Estimated by a model fitted to DFT

tetragonal ZnGeAs2(110) on an orthorhombic RuGa2(001) substrate by ML-r2SCAN+rVV10 => work of separation 1.7 J/m²
orthorhombic Ca2Si(011) on a cubic LiAlGe(110) substrate by ML-r2SCAN+rVV10 => work of separation 1.1 J/m²
cubic ZnTe(110) on a cubic RuSe2(100) substrate by ML-r2SCAN+rVV10 => work of separation 0.7 J/m²
cubic Al(110) on a tetragonal Nb4N5(100) substrate by ML-r2SCAN+rVV10 => work of separation 1.9 J/m²